Surrogate-model predictions

| Crystal | Space group | Case | Functional | Remark | Result |
|---|---|---|---|---|---|
| ZB InP | - | interstitial Co atom in the first coordination shell of a single Ca atom replacing In | surrogate HSE06 | shallow levels aren't counted | ε(+1/0) referenced to the valence band edge 0.61 eV |
| c-In2O3 | - | Mg_In substitution beside chlorine substituting for oxygen | surrogate HSE06 | - | binding energy when E_F lies at mid-gap 0.85 eV |
| ZnTe | - | interstitial Co atom in charge state 0, zinc-blende | ML-HSE06 | - | migration enthalpy 0.37 eV |
| Si | - | Cr interstitial in charge state +2, diamond-cubic | estimated r2SCAN | - | migration energy 0.89 eV |
| TaC | Fm-3m | Mg on the C site paired with a C vacancy, rock-salt | estimated r2SCAN | - | kinetic barrier to long-range diffusion 4.17 eV |
| 3C-SiC | F-43m | interstitial H next to interstitial Li | estimated HSE06 | - | neutral complex dissociation energy 1.95 eV |
| CuAu-type InGaAs2 | - | 1NN complex of the N_i defect with Ag at a site normally held by Ga, an ordered alloy | ML-predicted HSE06 | shallow levels aren't counted | distance of the 0/-1 level below the conduction band 0.49 eV |
| cubic ZnS | - | Si on Zn's site next to interstitial H | ML-predicted HSE06 | shallow levels aren't counted | +3/+1 thermodynamic level (from VBM) 0.91 eV |
| α-quartz SiO2 | - | complex of a Sn atom occupying a Si site and a Be atom at an interstitial site | ML-estimated HSE06 | shallow levels aren't counted | location of ε(-1/-2) above the valence band edge 7.69 eV |
| wurtzite AlN | P63mc | Mn_Al-N_i complex | estimated HSE06 | - | complex binding energy for total charge 0 1.7 eV |
| SnO | P4/nmm | interstitially diffusing Be [0], tetragonal | ML-estimated r2SCAN | - | energy barrier for diffusion (excluding formation) 0.94 eV |
| beta-Ga2O3 | C2/m | Re_Ga substitutional defect with substitutional Ta on the Ga site as its nearest neighbour | ML-estimated HSE06 | shallow levels aren't counted | E_C − ε(+3/+2) 1.49 eV |
| C | Fd-3m | Ge substituting for C next to substitutional Se on the C sublattice | estimated HSE06 | - | pair binding energy for a Fermi level at mid-gap -0.95 eV |
| zinc-blende GaSb | - | substitutional gallium on the antimony sublattice beside substitutional calcium on the gallium sublattice | ML-predicted HSE06 | - | pair binding energy (Ca_Ga(-1) + Ga_Sb(0) + h⁺ → Ca_Ga–Ga_Sb(0)) 0.52 eV |
| monoclinic HfO2 | - | Ag on Hf's site next to Ba on Hf's site | surrogate HSE06 | shallow levels aren't counted | 0/-1 thermodynamic level (from VBM) 0.85 eV |
| CaF2 | Fm-3m | O on F's site next to Ti on Ca's site | ML-HSE06 | - | fixed-charge binding energy for O_F(0) + Ti_Ca(+2) → O_F–Ti_Ca(+2) 0.56 eV |
| hafnon, HfSiO4 | - | one Ba atom in place of a host Hf atom and Ni at an interstitial site side by side | surrogate HSE06 | - | binding energy (positive if they attract) (Ba_Hf(-2) + Ni_i(+1) → Ba_Hf–Ni_i(-1)) 1.31 eV |
| ZrO2 | P42/nmc | W interstitial in charge state +2, tetragonal | ML-r2SCAN | - | rate-limiting migration barrier 2.22 eV |
| Cu2O | - | Hf interstitial in charge state +1, cuprite | ML-predicted r2SCAN | - | diffusion barrier 0.64 eV |
| wurtzite GaN | - | yttrium atom occupying a gallium site beside lanthanum in place of one gallium atom | ML-predicted HSE06 | shallow levels aren't counted | E_C − ε(+1/0) 2.97 eV |
| rhombohedral LaAlO3 | R-3c | complex of substitutional S on the O site and La substituting for O at nearest-neighbour separation | ML-HSE06 | - | binding energy (positive if they attract) (La_O(+1) + S_O(0) → La_O–S_O(+1)) 0.83 eV |
| InGaZnO4 | P2/m | Hf at a site normally held by In with Zr occupying one In site as its nearest neighbour, an ordered alloy | ML-estimated HSE06 | - | binding energy, neutral complex from neutral partners -0.06 eV |
| zinc-blende GaAs | - | Te at a site normally held by As paired with Hf substituting for Ga at nearest-neighbour distance | surrogate HSE06 | shallow levels aren't counted | transition level below conduction band (+2/0) 0.14 eV |
| zinc-blende ZnSe | - | nearest-neighbor pair of a vacant Zn site and Sn in place of one Zn atom | ML-predicted HSE06 | shallow levels aren't counted | transition level above valence band (+2/+1) 0.07 eV |